These calculated values have been blurred a little, so none is exact

{"formula": "monoclinic HfO2", "case": "La–Nb complex (La_Hf–Nb_Hf)", "xc": "approximate hybrid DFT (HSE06)", "remark": "the host may rearrange around La_Hf(+1)", "E_bind for La_Hf[+] + Nb_Hf[+] -> (La_Hf-Nb_Hf)[2+] (isolated defects minus complex) [eV]": 0.04}
{"formula": "β-Ga2O3", "sg": "C2/m", "case": "Ge on Ga's site next to a vacancy of O", "xc": "approximate hybrid DFT (HSE06)", "E_bind for neutral pair from neutral constituents (isolated defects minus complex) [eV]": 0.64}
{"formula": "HfZrO4", "sg": "Pc, no. 7", "case": "W–Y complex (W_Hf–Y_Hf), compositionally ordered alloy", "xc": "approximate hybrid DFT (HSE06)", "E_bind for neutral pair from neutral constituents (isolated defects minus complex) [eV]": 2.87}
{"formula": "GaAs", "case": "Si–Zn complex (Si_As–Zn_Ga)", "xc": "approximate hybrid DFT (HSE06)", "E_bind for Si_As[−] + Zn_Ga[−] + 2 h⁺ -> (Si_As-Zn_Ga)[0] (isolated defects minus complex) [eV]": 0.14}
{"formula": "Si", "case": "Au–Sn complex (Au_Si–Sn_Si)", "xc": "approximate hybrid DFT (HSE06)", "E_bind for Au_Si[−] + Sn_Si[0] -> (Au_Si-Sn_Si)[−] (isolated defects minus complex) [eV]": 0.09}
{"formula": "alpha-Al2O3", "sg": "R-3c", "case": "Cl on O's site next to F on O's site", "xc": "approximate hybrid DFT (HSE06)", "remark": "a lower state of Cl_O–F_O(+3) may be missing", "E_bind for Cl_O[+] + F_O[+] + h⁺ -> (Cl_O-F_O)[3+] (isolated defects minus complex) [eV]": 0.24}
{"formula": "4H-SiC", "sg": "P6_3mc, no. 186", "case": "P–H complex (P_Si–H_i)", "xc": "approximate hybrid DFT (HSE06)", "E_bind for P_Si[+] + H_i[+] -> (P_Si-H_i)[2+] (isolated defects minus complex) [eV]": -1.02}
{"formula": "bixbyite In2O3", "sg": "Ia-3, no. 206", "case": "Al–Mg complex (Al_In–Mg_In)", "xc": "approximate hybrid DFT (HSE06)", "remark": "the host may rearrange around Al_In–Mg_In(+2); the host may rearrange around Mg_In(+1)", "E_bind for Al_In[+] + Mg_In[+] -> (Al_In-Mg_In)[2+] (isolated defects minus complex) [eV]": -0.06}
{"formula": "α-quartz SiO2", "sg": "P3221", "case": "Sn on Si's site next to interstitial F", "xc": "approximate hybrid DFT (HSE06)", "remark": "Sn_Si–F_i can rearrange into a lower defect; F_i can rearrange into a lower defect", "E_bind for Sn_Si[0] + F_i[−] -> (Sn_Si-F_i)[−] (isolated defects minus complex) [eV]": 0.62}
{"formula": "wurtzite GaN", "sg": "P63mc", "case": "Li on Ga's site next to interstitial F", "xc": "approximate hybrid DFT (HSE06)", "remark": "Li_Ga–F_i(+1) can rearrange into a lower defect; Li_Ga–F_i can rearrange into a lower defect; F_i can rearrange into a lower defect", "E_bind for Li_Ga[0] + F_i[+] -> (Li_Ga-F_i)[+] (isolated defects minus complex) [eV]": 2.14}